glassy Zr49Sb6S45 / ML-r2SCAN+rVV10 (remark: a learned potential made the glass) / energy of formation -1.37 eV per atom
glassy 41.2Y2O3–52.9ZrO2–5.9Bi2O3 (mol%) / ML-r2SCAN+rVV10 (remark: a learned potential made the glass) / energy of formation -3.61 eV per atom